We used a machine-learned model to estimate what the named method would give for every value below; these are not calculations or measurements. Some random noise has been added.

For the NbPt₂/Si(111) heterointerface hosting Be at a site normally held by Si (remark: an idealized interface), the energy of segregation (dopant at the optimal interface site minus dopant in the semiconductor) expected from ML-r²SCAN is about -2.0 eV.
When one Au atom in an interstitial position at the buried interface of TaGe₂-covered Si(110) (remark: an idealized interface) is treated with ML-r²SCAN, the segregation energy (best interface site versus semiconductor bulk, negative values favour pile-up) is about -3.1 eV.
Checked the ML-r²SCAN segregation energy (energy change on moving the dopant from inside the semiconductor to its most stable interface site) for La on Si(110) with an interstitial Cu atom at the interface (remark: an idealized interface) and got -2.5 eV.
With ML-r²SCAN, the dopant segregation energy (best interface site relative to the semiconductor interior, negative if the interface is preferred) for substitutional Sb in the interfacial region of a-Al₀.₅Ca₀.₅O₀.₉₁N₀.₂₃/Si₃Ge(001) (remark: an idealized interface; a learned potential made the glass) is about -0.47 eV.
Entry for the HfGe (FeB type)/Si(110) interface with the N interstitial (remark: an idealized interface): ML-r²SCAN segregation energy (best interface site versus semiconductor bulk, negative values favour pile-up) = about -2.1 eV.
In this work, the segregation energy per atom (most stable interface position minus a position inside the semiconductor) for one Li atom in an interstitial position at an interface site in the BaSi/Si(001) stack (remark: an idealized interface) at the ML-r²SCAN level is about -0.8 eV.
For substitutional In at the interface between a-Al₂Mg₂O₅ and Si(001) (remark: an idealized interface; a learned potential made the glass), the segregation energy per atom (most stable interface position minus a position inside the semiconductor) at the ML-r²SCAN level of theory is about -1.0 eV.
For the Co_i defect sitting between the Al (fcc) film and the Si(111) surface (remark: an idealized interface), the dopant segregation energy (best interface site relative to the semiconductor interior, negative if the interface is preferred) at the ML-r²SCAN level of theory is -2.3 eV.
Modelling a single As atom replacing Si at the Si(111) face beneath a layer of Sc₅Si₃ (remark: an idealized interface) with ML-r²SCAN, one finds that the solute segregation energy (energy with the dopant at its preferred interface site less that with it in the semiconductor) is -1.8 eV.
In the case of the Sc/Ge(111) interface with the Si_Ge substitutional defect (remark: an idealized interface), the bulk-to-interface segregation energy from ML-r²SCAN is -0.4 eV.
Within the ML-r²SCAN approximation, the bulk-to-interface segregation energy for an extra Pd atom between lattice sites at the interface between RhGa (relaxed from COD 1540930) and Si(111) (remark: an idealized interface) takes the value -1.4 eV.
Note that the ML-r²SCAN segregation energy per dopant atom for Mg at a site normally held by Ge at the buried interface of Zr₃Au (relaxed from COD 1510331)-covered Ge(001) (remark: an idealized interface) is about -2.1 eV.
ML-r²SCAN predicts the interface segregation energy (lowest-energy interface site minus semiconductor bulk site) for the Al_Ge substitutional defect placed at the Nb₃Ge-on-Ge(111) interface (remark: an idealized interface) to be -0.8 eV.
